## Mo2Ni3Si (P63/mmc), (0001) surface
ML-r²SCAN results
surface energy per unit area: 2.7 J/m2